crystal	symmetry	functional	predicted E_gap [eV]
tetragonal Lu2VIn3P4O20	No. 123	ML-GW (G0W0 from r²SCAN)	4.32
triclinic LaAuOTe	No. 1	ML-DFT-HSE06	1.33
Sr3Br4Cl2	P1	ML-DFT-HSE06	5.91
monoclinic Mg3Os2O8	No. 12	ML-GW (G0W0 from r²SCAN)	1.92